| Crystal | Method | Remark | VBM of the first layer relative to the second layer [eV] |
|---|---|---|---|
| CaZr0.25Hf0.75O3–YLuO3 heterointerface (substrate: K0.5Na0.5Ta0.75Nb0.25O3(001)) | an ML model of a dielectric-dependent hybrid with spin–orbit coupling | this method failed a lab check | -0.91 |
| Sr0.5Ca0.5Hf0.25Sn0.75O3–AgNbO3 heterointerface (substrate: LaScO3(001)) | an ML model of a dielectric-dependent hybrid with spin–orbit coupling | this method failed a lab check | -1.42 |
| La0.5Bi0.5GaO3–BaZr0.5Sn0.5O3 heterointerface (substrate: Sr0.5Pb0.5Hf0.5Sn0.5O3(001)) | an ML model of a dielectric-dependent hybrid with spin–orbit coupling | this method failed a lab check | 0.99 |
| Ba0.5Sr0.5TiO3/Ca0.5Pb0.5SnO3 on KTaO3(001) | an ML model of a dielectric-dependent hybrid with spin–orbit coupling | this method failed a lab check | -0.44 |
| PbHfO3–CaHf0.25Sn0.75O3 heterointerface (substrate: LSAT(001)) | an ML model of a dielectric-dependent hybrid with spin–orbit coupling | this method failed a lab check | 1.64 |
| β-Al1.25Ga0.75O3–β-Al0.75In0.5Ga0.75O3 heterointerface (substrate: β-Al0.25Ga1.75O3(−201)) | an ML model of a dielectric-dependent hybrid with spin–orbit coupling | this method failed a lab check | -0.59 |
| CaZr0.5Ge0.5O3–Ba0.5Sr0.5TiO3 heterointerface (substrate: NdGaO3(001)) | an ML model of a dielectric-dependent hybrid with spin–orbit coupling | this method failed a lab check | -0.90 |
| β-Al0.75Ga1.25O3–β-Al0.5In0.25Ga1.25O3 heterointerface (substrate: β-AlIn0.25Ga0.75O3(−201)) | an ML model of a dielectric-dependent hybrid with spin–orbit coupling | this method failed a lab check | -0.29 |
| Sr0.5Pb0.5Zr0.5Hf0.5O3–AgSbO3 heterointerface (substrate: KTaO3(001)) | an ML model of a dielectric-dependent hybrid with spin–orbit coupling | this method failed a lab check | 0.27 |
| β-Al0.75In0.5Ga0.75O3/β-Al0.75In0.25GaO3 on β-Ga2O3(010) | an ML model of a dielectric-dependent hybrid with spin–orbit coupling | this method failed a lab check | 0.03 |
| NaSbO3–LaGa0.5Sc0.5O3 heterointerface (substrate: LaAlO3(001)) | an ML model of a dielectric-dependent hybrid with spin–orbit coupling | this method failed a lab check | -1.04 |
| β-Al1.25Ga0.75O3/β-Al1.25In0.25Ga0.5O3 on β-Al0.5In0.25Ga1.25O3(010) | an ML model of a dielectric-dependent hybrid with spin–orbit coupling | this method failed a lab check | 0.08 |
| PbTiO3–Y0.5Bi0.5ScO3 heterointerface (substrate: AgNbO3(001)) | an ML model of a dielectric-dependent hybrid with spin–orbit coupling | this method failed a lab check | 0.07 |
| SrHfO3–KNbO3 heterointerface (substrate: SrTiO3(001)) | an ML model of a dielectric-dependent hybrid with spin–orbit coupling | this method failed a lab check | -0.25 |
| K0.5Na0.5TaO3–KTaO3 heterointerface (substrate: Ba0.5Sr0.5TiO3(001)) | an ML model of a dielectric-dependent hybrid with spin–orbit coupling | this method failed a lab check | 0.00 |
| PbHf0.75Sn0.25O3/BiYO3 on La0.5Y0.5ScO3(001) | an ML model of a dielectric-dependent hybrid with spin–orbit coupling | this method failed a lab check | -0.48 |
| K0.5Ag0.5NbO3–Sr0.5Pb0.5TiO3 heterointerface (substrate: PbTiO3(001)) | an ML model of a dielectric-dependent hybrid with spin–orbit coupling | this method failed a lab check | -0.65 |
| Na0.5Ag0.5NbO3–Sr0.5Pb0.5ZrO3 heterointerface (substrate: KTa0.25Nb0.75O3(001)) | an ML model of a dielectric-dependent hybrid with spin–orbit coupling | this method failed a lab check | -0.41 |
| PbHf0.25Sn0.75O3–LaScO3 heterointerface (substrate: KTa0.25Nb0.75O3(001)) | an ML model of a dielectric-dependent hybrid with spin–orbit coupling | this method failed a lab check | 0.51 |
| β-Al0.75In0.25GaO3/β-Al0.5In0.5GaO3 on β-AlIn0.5Ga0.5O3(010) | an ML model of a dielectric-dependent hybrid with spin–orbit coupling | this method failed a lab check | -0.16 |
| LaAl0.75Sc0.25O3–K0.5Ag0.5NbO3 heterointerface (substrate: Ba0.5Pb0.5Sn0.5Ti0.5O3(001)) | an ML model of a dielectric-dependent hybrid with spin–orbit coupling | this method failed a lab check | -0.35 |
| PbHfO3–Sr0.5Pb0.5SnO3 heterointerface (substrate: CaHfO3(001)) | an ML model of a dielectric-dependent hybrid with spin–orbit coupling | this method failed a lab check | 0.37 |
| β-Ga2O3/β-Al0.25In0.5Ga1.25O3 on β-In0.5Ga1.5O3(001) | an ML model of a dielectric-dependent hybrid with spin–orbit coupling | this method failed a lab check | -0.05 |
| β-AlGaO3–β-Al0.5In0.25Ga1.25O3 heterointerface (substrate: β-In0.25Ga1.75O3(010)) | an ML model of a dielectric-dependent hybrid with spin–orbit coupling | this method failed a lab check | -0.08 |
| β-Al0.25Ga1.75O3–β-Al0.25In0.5Ga1.25O3 heterointerface (substrate: β-AlGaO3(−201)) | an ML model of a dielectric-dependent hybrid with spin–orbit coupling | this method failed a lab check | -0.46 |
| LaAl0.25In0.75O3–K0.5Ag0.5NbO3 heterointerface (substrate: SrTiO3(001)) | an ML model of a dielectric-dependent hybrid with spin–orbit coupling | this method failed a lab check | -0.25 |
| Sr0.5Ca0.5Zr0.75Hf0.25O3–SrTi0.75Ge0.25O3 heterointerface (substrate: CaTiO3(001)) | an ML model of a dielectric-dependent hybrid with spin–orbit coupling | this method failed a lab check | -0.51 |
| NaNbO3–SrSnO3 heterointerface (substrate: Ca0.5Pb0.5SnO3(001)) | an ML model of a dielectric-dependent hybrid with spin–orbit coupling | this method failed a lab check | 0.75 |
| SrSnO3–Sr0.5Pb0.5SnO3 heterointerface (substrate: LaInO3(001)) | an ML model of a dielectric-dependent hybrid with spin–orbit coupling | this method failed a lab check | -0.96 |
| β-Al1.25Ga0.75O3–β-Ga2O3 heterointerface (substrate: β-Al0.75Ga1.25O3(010)) | an ML model of a dielectric-dependent hybrid with spin–orbit coupling | this method failed a lab check | -0.07 |
| LaAlO3–Ba0.5Sr0.5TiO3 heterointerface (substrate: SrTiO3(001)) | an ML model of a dielectric-dependent hybrid with spin–orbit coupling | this method failed a lab check | -0.24 |
| PbSnO3/KTa0.25Nb0.75O3 on LaInO3(001) | an ML model of a dielectric-dependent hybrid with spin–orbit coupling | this method failed a lab check | 0.23 |